Values estimated by a neural network for materials that may not exist.

We ran ML-r²SCAN on a neutral boron monovacancy in YCoB$_{2}$O$_{6}$ (C2/c) (B-rich limit) and found that its defect formation enthalpy ΔH$_{f}$ is 9.29 eV.

When a neutral N vacancy in CuAlSi2N4 (I-4) (N-rich) is calculated with ML-r²SCAN, the defect formation enthalpy ΔH$_{f}$ is 4.86 eV.